Estimated by a model fitted to DFT

formula & method & remark & result \\
\hline
antifluorite-structured Li$_2$O (110)/Cu (001) interface & ML-r2SCAN+rVV10 & this method failed a lab check: a work of adhesion's change between two substrates & separation work 1.11 J m-2 \\
P6$_3$/mmc Ti$_3$SiC$_2$ (0001)/C2/m Nb$_6$C$_5$ (11-1) & ML-r2SCAN+rVV10 & - & ideal work of separation (W$_{sep}$) 4.05 J m-2 \\
Pm-3m TiRe (100)/Pnma CaZrO$_3$ (010) & ML-r2SCAN+rVV10 & this method failed a lab check: work of separation & ideal work of separation (W$_{sep}$) 1.87 J m-2 \\
tetragonal MgF₂(110)/hexagonal BaNiO₃(10-10) stack & ML-r2SCAN+rVV10 & - & ideal work of separation (W$_{sep}$) 0.38 J m-2 \\
Fm-3m ThSe (100)/P4/mbm Nb$_3$B$_2$ (110) & ML-r2SCAN+rVV10 & - & ideal work of separation (W$_{sep}$) 3.13 J m-2 \\
I4/mcm Nb$_5$Si$_3$ (101)/Fm-3m KCl (110) & ML-r2SCAN+rVV10 & this method failed a lab check: work of separation & ideal work of separation (W$_{sep}$) 0.73 J m-2 \\
Fm-3m Ir (110)/Ibam Ti$_6$Ge$_5$ (010) & ML-r2SCAN+rVV10 & - & ideal work of separation (W$_{sep}$) 5.7 J m-2 \\
Fm-3m Ni (100)/Cmcm TiSi$_2$ (021) & ML-r2SCAN+rVV10 & - & ideal work of separation (W$_{sep}$) 4.47 J m-2 \\
Ti-terminated 211 MAX-structured Ti$_2$SC (0001)/AgMg (110) interface & ML-r2SCAN+rVV10 & this method has passed no lab check, and failed one on pairs that react & separation work 2.85 J m-2 \\
Pm-3m PdCu3(110) on Pm-3m YMg(100) & ML-r2SCAN+rVV10 & - & ideal work of separation (W$_{sep}$) 3.54 J m-2 \\
Fm-3m LaBi (100)/P-3m1 Pr$_2$O$_2$S (0001) & ML-r2SCAN+rVV10 & this method failed a lab check: work of separation & ideal work of separation (W$_{sep}$) 0.76 J m-2 \\
P-3m1 Co$_2$AlSi$_2$ (0001)/I4/mmm In (001) & ML-r2SCAN+rVV10 & - & ideal work of separation (W$_{sep}$) 1.7 J m-2 \\
P63/mcm Y5Ge3(10-10) on P42/mnm MoO2(100) & ML-r2SCAN+rVV10 & - & ideal work of separation (W$_{sep}$) 2.96 J m-2 \\
P2$_1$3 PdGa (111)/Pm-3n W (100) & ML-r2SCAN+rVV10 & - & ideal work of separation (W$_{sep}$) 4.37 J m-2 \\
P6$_3$/mmc NbSe$_2$ (0001)/Pm-3m K$_3$OI (110) & ML-r2SCAN+rVV10 & this method failed a lab check: work of separation & ideal work of separation (W$_{sep}$) 0.41 J m-2 \\
Fm-3m GeTe (100)/P4/nmm BiOCl (001) & ML-r2SCAN+rVV10 & - & ideal work of separation (W$_{sep}$) 0.24 J m-2 \\